Estimates from a network trained on simulations for known or invented materials:

[ML-DFT (r2SCAN)] orthorhombic Ti7As2 (Cmmm, No. 65): mean sound speed = 3.79 km/s
[ML-DFT (r2SCAN)] rhombohedral CuPt2Ga4 (R-3m, No. 166): mean sound speed = 1.58 km/s
[ML-DFT (r2SCAN)] orthorhombic Hf4AuCu (Cmmm, No. 65): mean sound speed = 2.29 km/s
[ML-DFT (r2SCAN)] Sc8Rh5N12 (C2/m): mean sound speed = 4.79 km/s
[ML-DFT (r2SCAN)] rhombohedral EuRh3Ge7 (R-3c, No. 167): mean sound speed = 3.26 km/s
[ML-DFT (r2SCAN)] tetragonal Ti4AlZn7 (I-4m2, No. 119): mean sound speed = 3.59 km/s
[ML-r2SCAN+rVV10] orthorhombic Ag2HgGeTe2S2 (Cmc21, No. 36): mean sound speed = 1.67 km/s
[ML-r2SCAN+U] Na3Ti3P6C7N14 (C2/c): mean sound speed = 3.69 km/s